Surrogate-model predictions

[estimated r2SCAN+rVV10] cubic NbN (100) grown on Cu3Sn (001): ideal work of separation (W_sep) = 1.47 J m⁻²
[estimated r2SCAN+rVV10] NdPt2 (111) grown on CaZn2As2 (0001) (remark: this method failed a lab check: work of separation): ideal work of separation (W_sep) = 2 J m⁻²
[estimated r2SCAN+rVV10] Cu (110) grown on HfB2 (10-11): ideal work of separation (W_sep) = 3.41 J m⁻²
[estimated r2SCAN+rVV10] tetragonal MoO2 (001) grown on SrGd2O4 (001) (remark: this method failed a lab check: work of separation): ideal work of separation (W_sep) = 1.85 J m⁻²
[estimated r2SCAN+rVV10] Pbam Ru5Si3(010) on Pnma Cr3C(011): ideal work of separation (W_sep) = 5.23 J m⁻²
[estimated r2SCAN+rVV10] perovskite CaSnO3 (100) grown on LiBr (100): ideal work of separation (W_sep) = 0.62 J m⁻²
[estimated r2SCAN+rVV10] Fm-3m Al(111) on P6/mmm MgB2(10-11): ideal work of separation (W_sep) = 1.98 J m⁻²
[estimated r2SCAN+rVV10] FeCo (110) grown on Na2S (111) (remark: this method failed a lab check: work of separation): ideal work of separation (W_sep) = 0.51 J m⁻²
[estimated r2SCAN+rVV10] PtGe (001) grown on CoAsS (010) (remark: this method failed a lab check: work of separation): ideal work of separation (W_sep) = 1.53 J m⁻²
[estimated r2SCAN+rVV10] Pt (111)/C (001) (diamond structure) interface (remark: this method failed its lab check): separation work = 4.13 J m⁻²
[estimated r2SCAN+rVV10] Mg2PN3 (100) grown on CdSnAs2 (110): ideal work of separation (W_sep) = 0.58 J m⁻²
[estimated r2SCAN+rVV10] P21/m ZrTe3(001) on Fm-3m Ag(111): ideal work of separation (W_sep) = 0.95 J m⁻²
[estimated r2SCAN+rVV10] Pt2Si (101) grown on NiSb (10-10): ideal work of separation (W_sep) = 1.67 J m⁻²
[estimated r2SCAN+rVV10] Co2MnGa (100) grown on Al (111): ideal work of separation (W_sep) = 4.2 J m⁻²
[estimated r2SCAN+rVV10] Fm-3m SrO(100) on Pnma TcP3(100): ideal work of separation (W_sep) = 0.57 J m⁻²
[estimated r2SCAN+rVV10] CuS2 (110) grown on NbSe3 (001): ideal work of separation (W_sep) = 0.45 J m⁻²